Machine-learning estimates, not calculations

Task: estimate the ML-HSE06 result for As on La's site next to a vacancy of La in hexagonal La2O3.
Answer: binding energy of the -1 complex 1.18 eV

Q: What does surrogate HSE06 give for the nearest-neighbour configuration of the As_Ga substitutional defect and Sb at a site normally held by Ga in wurtzite GaN (P63mc)?
A: The binding energy associated with As_Ga(0) + Sb_Ga(+2) → As_Ga–Sb_Ga(+2) is 0.39 eV.